Estimated by a model fitted to DFT

film of L12 NbRh3 (111) on rhombohedral MgB9N (0001) / surrogate r2SCAN+rVV10 (remark: this method failed a lab check: work of separation) / W_sep 5.26 J m-2